Machine-learning estimates, not calculations

compound, symmetry, case, method, remark, result
monoclinic HfO2, P21/c, As_O-Ni_i complex, surrogate HSE06, -, binding energy of the pair in charge state +1 1.24 eV
SiC, F-43m, "W migration by the vacancy mechanism, 3C, on Si's site, paired with a vacancy of Si, charge +2", ML-estimated HSE06, -, kinetic barrier to long-range diffusion 6.12 eV
monoclinic ZrO2, -, In_Zr-Fe_i complex, ML-predicted HSE06, shallow levels aren't counted, energy of the -1/-2 transition above the valence band top 5.11 eV
"Hf0.5Zr0.5O2 in hafnia's polar orthorhombic form, with Hf and Zr in alternate (001) planes", -, As atom occupying a Hf site paired with a La atom occupying a Zr site, surrogate HSE06, -, binding energy of the +1 complex 0.61 eV